A fitted model's guesses for real and hypothetical materials (not calculations).

We ran ML-HSE06, on the structure from r2SCANh on MgMo$_3$O$_{10}$ (P2$_1$/c) and found that its optical dielectric constant ε$_∞$ calculated with HSE06 is 4.0.